ML-r²SCAN gives K3Al(HPO4)(PO4)(OH) in C2/m (remark: without LO-TO splitting) a highest phonon wavenumber at q = 0 (without LO–TO splitting) of 3082 1/cm.
ML-r²SCAN+U gives Ca10Fe3Co3F38 in #6 a predicted energy gap of 2.34 eV.